Machine-learning estimates, not calculations

formula; method; interfacial work of separation [J m-2]
Fd-3m ZnAl2S4(111) on P-3m1 Nd2O2S(0001); surrogate r²SCAN+rVV10; 1.19